Machine-learning estimates for possibly hypothetical materials.

Within ML-HSE06 + SOC, the Hg0.5Mg0.5S0.5625Se0.4375–CdS1−xSex (x = 0.25) heterointerface, coherently strained to (001)-oriented InP (remark: this method failed a lab check) is found to have a VBM of Hg0.5Mg0.5S0.5625Se0.4375 relative to CdS0.75Se0.25 of 0.07 eV.